Estimated by a model fitted to DFT

At the ML-HSE06 level, As on C's site next to interstitial O in 4H-SiC (remark: shallow levels aren't counted) shows a charge transition level (+1/-1) below the conduction band minimum of 1.18 eV.
According to ML-predicted HSE06, the first-neighbour pair formed by the Cl_Se substitutional defect and Ag occupying one Zn site in zinc-blende ZnSe (remark: shallow levels aren't counted) has a charge transition level (+1/0) below the conduction band minimum of 2.35 eV.
At the ML-predicted HSE06 level, a complex of Nb in place of one Zn atom and a missing O atom in InGaZnO4 (P2/m) (an ordered alloy) (remark: shallow levels aren't counted) shows a E_C − ε(+3/+2) of 0.83 eV.
According to surrogate HSE06, the 1NN complex of Sr at a site normally held by Hf with substitutional Zn on the Zr site in HfZrO4 (Pc) (an ordered alloy) (remark: shallow levels aren't counted) has a 0/-1 transition level relative to the CBM (downward) of 4.4 eV.
According to ML-predicted HSE06, Zr substituting for Hf paired with an extra, interstitial Ni atom in HfO2 (Pca21) (remark: shallow levels aren't counted) has a +1/0 thermodynamic level below the CBM of 2.86 eV.
At the ML-predicted HSE06 level, the nearest-neighbour configuration of the Sr-on-Ga substitution and As at a site normally held by Ga in zinc-blende GaAs (remark: shallow levels aren't counted) shows a depth of the +1/0 level below the CBM of 0.53 eV.
According to surrogate HSE06, the B_Si-Fe_Si complex in α-quartz SiO2 (remark: shallow levels aren't counted) has a +1/0 thermodynamic level below the CBM of 7.17 eV.
According to ML-HSE06, the Fe_Zr-Ti_Zr complex in m-ZrO2 (remark: shallow levels aren't counted) has a depth of the -2/-3 level below the CBM of 1.05 eV.
According to ML-predicted HSE06, the nearest-neighbour pair of an extra O atom between lattice sites and one Nb atom in place of a host Si atom in β-Si3N4 (remark: shallow levels aren't counted) has a transition level below conduction band (-2/-3) of 0.6 eV.
According to ML-predicted HSE06, Be on B's site next to Mn on B's site in cubic BN (remark: shallow levels aren't counted) has a 0/-1 transition level relative to the CBM (downward) of 3.22 eV.
According to ML-HSE06, a complex of Be at a W site and a W vacancy in 2H-WS2 (P63/mmc) (remark: shallow levels aren't counted) has a transition level below conduction band (0/-1) of 1.1 eV.
At the ML-HSE06 level, the first-neighbour pair formed by substitutional Ta on the La site and the O vacancy in hexagonal La2O3 (remark: shallow levels aren't counted) shows a depth of the 0/-1 level below the CBM of 0.53 eV.